These calculated values have been blurred a little, so none is exact

Formula, Symmetry, Case, Method, Remark, Result
monoclinic HfO2, P21/c, N on the O site next to a Si atom occupying a Hf site, approximate HSE06, N_O–Si_Hf(+4) has rearranged away from the named sites, energy gain upon N_O(+4) + Si_Hf(0) → N_O–Si_Hf(+4) 2.57 eV
4H-SiC, -, N on C's site next to N on C's site, approximate HSE06, -, binding energy in the neutral charge state -0.16 eV
monoclinic ZrO2, P21/c, complex of Sr at a site normally held by Zr and Nb on the Zr sublattice at nearest-neighbour separation, approximate HSE06, -, charge-conserving binding energy for Nb_Zr(0) + Sr_Zr(-2) → Nb_Zr–Sr_Zr(-2) 0.27 eV
wurtzite AlN, -, Sc substituting for Al in the first coordination shell of Li occupying one Al site, approximate HSE06, -, binding energy associated with Li_Al(0) + Sc_Al(0) → Li_Al–Sc_Al(0) 0.18 eV